# Estimates from a network trained on simulations (not first-principles results)

When SrHgF4 in No. 36 is calculated with ML-r²SCAN+rVV10, the formation energy from the elements is -2.92 eV atom⁻¹.